crystal & space group & theory & estimated bandgap [eV] \\
\hline
monoclinic AlVO4 & C2/m & ML-HSE06 & 3.76 \\
monoclinic C10H10Cl4OPo2 & P2_1/c & ML-HSE06 & 3.17 \\